# Predictions of a model fitted to DFT for possibly hypothetical materials (not calculations)

When monoclinic AsOF (P2₁) is calculated with ML-r2SCAN and r2SCAN+rVV10, the static dielectric constant ε_0 is 5.31. We ran ML-r2SCANh on Ba3S5As6 (R3) and found that its static dielectric constant ε_0 is 11.5. We ran ML-DFT (r2SCAN) on GaAlS3 (R-3c) and found that its static dielectric constant ε_0 is 15.9. We ran ML-r2SCAN and r2SCAN+rVV10 on triclinic HoAgSeS (P1̄) and found that its static dielectric constant ε_0 is 15.7.